Task: estimate the ML-r2SCAN+rVV10 result for Nb64La36 metallic glass (remark: a learned potential made the glass).
Answer: elastic modulus 45.9 GPa

Q: What does ML-r2SCAN give for Na2In2TeS6 in C2/m, no. 12?
A: The static relative permittivity is 23.1.

Q: What does ML-HSE06 give for Ba2PbNpO6 in C2/m, no. 12?
A: The static relative permittivity is 29.9.

Q: What does ML-HSE06 + SOC give for an In0.5625Al0.1875Ga0.25As/InAs0.9375P0.0625 heterostructure, coherently strained to (001)-oriented InP (remark: this method failed a lab check)?
A: The electron barrier from In0.5625Al0.1875Ga0.25As into InAs0.9375P0.0625 is -0.30 eV.

Q: What does ML-r2SCAN give for CuAsS2 in R-3, no. 148 (remark: without LO-TO splitting)?
A: The maximum zone-center phonon frequency (no LO-TO splitting) is 372 cm^-1.

Q: What does ML-r2SCAN+rVV10 with HSE06 band edges give for Zn(10-10)/1L-PtSe2 (remark: this method failed a lab check)?
A: The n-SBH is 0.74 eV.

Q: What does ML-r2SCAN with HSE06 band edges give for Sb(i) in Na3SbS4 in P-421c, no. 114 (remark: further charges may be stable)?
A: The charge-state transition level (+1/0) referenced to the VBM is 1.79 eV.

Q: What does an ML model of a dielectric-dependent hybrid + SOC give for a SrGeO3/LaAlO3 heterostructure, coherently strained to (001)-oriented PbZr0.25Sn0.75O3 (remark: this method failed a lab check)?
A: The hole barrier from SrGeO3 into LaAlO3 is 0.11 eV.

Q: What does ML-r2SCAN+rVV10 give for the (11-21) facet of AgAuHg in P3m1, no. 156?
A: The E_vac − E_F is 4.62 eV.

Q: What does ML-HSE06 + SOC give for a Si0.25Ge0.6875Sn0.0625/Si0.6875Ge0.3125 heterostructure, coherently strained to (001)-oriented Si0.875Ge0.125 (remark: this method failed a lab check)?
A: The hole barrier from Si0.25Ge0.6875Sn0.0625 into Si0.6875Ge0.3125 is 0.62 eV.

Q: What does ML-r2SCAN give for the (011) facet of Th5Cr3Ga6Co2Ir3 in P1, no. 1?
A: The E_vac − E_F is 3.48 eV.

Q: What does ML-r2SCAN give for a-SiO2/(Nd,Ta)O_x/a-HfO2 (Nd:Ta = 50:50 in the interlayer) (remark: a learned potential made the glass; this method failed a lab check; the HfO2 is largely crystalline)?
A: The ΔV_T is -0.300 V.

Q: What does ML-r2SCAN give for the (0001) facet of Ti2Pa2O9 in P-3m1, no. 164?
A: The ionization energy is 7.70 eV.

Q: What does ML-r2SCAN+rVV10 give for a PtSb(10-10) (P63/mmc)/La4Ti3O12(0001) (R-3) stack (remark: this method failed a lab check)?
A: The ideal work of separation is 0.52 J m⁻².

Task: estimate the ML-r2SCAN with hybrid band edges result for Zr0.9Ti0.1O1.22N0.52/4H-SiC (remark: a learned potential made the glass; this method failed a lab check).
Answer: conduction-band offset ΔE_c (Zr0.9Ti0.1O1.22N0.52 relative to 4H-SiC) -0.47 eV

Task: estimate the ML-r2SCAN result for Mg4Sc2Sn3O13 in P2/m.
Answer: average linear thermal expansivity at T = 300 K 6.4 ppm/°C

Task: estimate the ML-r2SCAN result for Ca2C2Te in R-3m, no. 166.
Answer: high-frequency dielectric constant ε_∞ 5.69

Q: What does ML-r2SCAN give for KTlSc4O4Te3 in P4/mmm?
A: The compression modulus is 47.5 GPa.

Task: estimate the ML-r2SCAN result for a film of NiGa on Cd2SeTe(001).
Answer: interfacial energy per unit area (γ_int) 0.93 J m⁻²

Task: estimate the ML model of a learned potential result for amorphous Ge13Sb22Se65.
Answer: ρ 4.66 g/cm³

Task: estimate the ML-r2SCAN+D3 result for amorphous W10Si10Sb32Se48 (remark: a learned potential made the glass).
Answer: formation energy per atom -0.27 eV atom⁻¹

Task: estimate the ML-HSE06 result for Hg3Se2F2 in I213.
Answer: high-frequency dielectric constant ε_∞ 5.47

Task: estimate the ML-r2SCAN result for BaRuPdGe2 in I-4m2.
Answer: compression modulus 67 GPa

Task: estimate the ML-r2SCAN+U result for MgMnF4 in P21/c, no. 14.
Answer: average electron effective mass 0.54 m_e

Q: What does ML-HSE06 give for Mg6Al17Zn3Cu2 in Fdd2?
A: The enthalpy of formation is -0.01 eV atom⁻¹.

Q: What does ML-r2SCAN give for the (100) facet of TlLiF2 in C2/c, no. 15?
A: The surface energy is 0.16 J m⁻².

Q: What does ML-r2SCAN give for Ta4Al9SnPd2Rh3 in P4/mmm, no. 123?
A: The plasma frequency is 3.71 eV.

Q: What does ML-r2SCANh give for Sm4Ge2O7Te3 in I41/amd, no. 141 (remark: 4f levels left out)?
A: The estimated bandgap energy is 2.31 eV.

Q: What does ML-r2SCAN+rVV10 give for RuAl(110) on top of TiSi-terminated Ti5Si3(10−11) (remark: this method failed a lab check)?
A: The ideal work of separation is 3.92 J m⁻².

Q: What does ML-r2SCAN+rVV10 give for a Hf2Ge(211) (I4/mcm)/GeTe(11-20) (R3m) stack (remark: this method failed a lab check)?
A: The ideal work of separation is 2.02 J m⁻².

Task: estimate the ML-r2SCAN result for a-Si0.83La0.1Al0.07O1.668N0.165 (remark: a learned potential made the glass).
Answer: formation energy per atom -2.81 eV atom⁻¹

Task: estimate the ML-r2SCAN result for a dilute Ba dopant in ω-Hf.
Answer: ΔH_sol (elemental solute reference) 3.09 eV